Ni(111)–monolayer WSi2N4 interface
functional: ML-r²SCAN+rVV10 with HSE06 band edges
remark: this method failed a lab check
φBn: 0.8 eV

Ag(100)–monolayer antimonene interface
functional: ML-r²SCAN+rVV10 with HSE06 band edges
remark: this method failed a lab check
φBn: 0.6 eV

WSi2(110)–monolayer GaSe interface
functional: ML-r²SCAN+rVV10 with HSE06 band edges
remark: this method failed a lab check
φBn: 0.7 eV

NiSi2(111)–monolayer arsenene interface
functional: ML-r²SCAN+rVV10 with HSE06 band edges
remark: this method failed a lab check
φBn: 0.8 eV

Fe(110)–monolayer SnS interface
functional: ML-r²SCAN+rVV10 with HSE06 band edges
remark: this method failed a lab check
φBn: 0.9 eV

Ag(100)–monolayer Sb2Te3 interface
functional: ML-r²SCAN+rVV10 with HSE06 band edges
remark: this method failed a lab check
φBn: -0.3 eV

monolayer GaSe on RuO2(110)
functional: ML-r²SCAN+rVV10 with HSE06 band edges
remark: this method failed a lab check
φBn: 2.1 eV

monolayer SnSe2 on Rh(111)
functional: ML-r²SCAN+rVV10 with HSE06 band edges
remark: this method failed a lab check
φBn: 0.1 eV